Output of a DFT surrogate for possibly hypothetical materials (not simulated directly).

* Fe4CoAlSi4 in R3m: ML-r²SCAN bulk modulus B0 242 GPa